Estimates, from a fitted model

# ML-estimated volume per atom [Å³ per atom]; ML-estimated melting temperature [kelvin]; ML-estimated Youngs modulus [GPa]
NaC6Cl4O2: 17.13 541 14.6
Ba2H6Si4O4F: 14.81 796 46.5
SrMn3V2H2O10 (space group R-3m): 11.90 1307 95
C5H3N4SeI3: 18.51 436 14.8
CuAuBr5: 28.9 459 16.8
Ba2GeTe4: 37.1 1284 28.3
Na3Cu2IrO6 (space group C2/m): 11.03 1128 107
Rb2LiTiF6: 14.56 1066 58
Lu5Rh2: 23.9 1390 57
Mn2.2Ta0.8: 13.15 1799 239
Bi6Sb9Se4S10O20F65: 16.36 477 20.5
Cu2Te3Ag2O12: 12.58 993 85
BeCuAs: 13.38 1245 104
Pr3Hf0.01Sn0.99N0.9O0.05: 25.0 1818 107
KGe3H4Cl7O: 22.0 347 14.0
K3.6Na0.4Ge23: 23.5 773 71
SrLaCuAs2: 24.8 1635 89
MgSiAu2SeS3: 21.9 1082 43.5
Ba2GaBiO5 (space group Cmc21, No. 36): 17.35 1526 93
GaFe3Mo2SeS9: 19.56 1265 71
CsCuS2: 28.9 875 22.5
CaNa2AlF7: 12.56 1142 72
MgMn2H2O9: 12.43 667 50.0
BaLaAgO3: 18.98 1685 86